ML-r2SCAN gives ScFe3In9 (C2/m) a rms Fermi velocity of 4.34 ×10⁵ m/s.